These calculated values have been blurred a little, so none is exact.

The ΔE_seg per defect for a Σ27(115) grain boundary in Rh with F at interstitial site 1 and substitutional Cl at the loose site, according to approximate r²SCAN (Ansatz, relaxing), is about -2.37 eV.
The approximate r²SCAN (Ansatz, on a learned potential's structure, mesh ang: 32) data give the ΔE_seg per defect for a (10-12) ruthenium grain boundary with the atom at the spacious site removed as -0.39 eV.
In the approximate DFT-r2SCAN description of a Σ9(221) grain boundary in Ir with P in hole 1, the ΔE_seg per defect is -1.68 eV.
Density functional theory with approximate DFT-r2SCAN puts the ΔE_seg per defect for the second structural variant of the Σ19(116) boundary in copper with oxygen segregated to interstitial position 1 at about -0.7 eV.
What does approximate r²SCAN (VASP, on a learned potential's structure, cutoff ev: 450, mesh ang: 32, semicore: True) give for the ΔE_seg per defect of Ru (11-24) GB structure 2 with C_i at site 3? about -1.0 eV.
In the case of the Mo Σ5(310) GB with interstitial C (site 1), interstitial O (site 2) and substitutional N (compressed site), the ΔE_seg per defect from approximate r²SCAN (Ansatz, on a learned potential's structure, mesh ang: 32) is -1.2 eV.
For Cu Σ5(310) GB + V_Cu (loose site), the ΔE_seg per defect expected from approximate r²SCAN (Ansatz, relaxing) is about -0.04 eV.
For the ΔE_seg per defect of W Σ7(123) GB + H_i (site 2), approximate r²SCAN (VASP, on a learned potential's structure, coarse mesh, grain ang: 16, relaxed ang: 12) yields -0.93 eV.
Evaluating the ΔE_seg per defect for a Σ19(116) grain boundary in Mo with substitutional S at the loose site with approximate DFT-r2SCAN gives about -2.29 eV.
In approximate HSE06 (Ansatz, on a learned potential's structure, mesh ang: 32), the ΔE_seg per defect associated with a Σ19(116) grain boundary in W with B at interstitial site 2 is -4.0 eV.
Estimated ΔE_seg per defect for a Ru (20-21) grain boundary with co-segregated S (interstitial position 1) and O (interstitial position 2) (approximate DFT-r2SCAN): -1.63 eV.
For the ΔE_seg per defect for a (10-14) Ru GB with S solute occupying the substitutional site with less free volume, the approximate DFT-r2SCAN value is -2.68 eV.
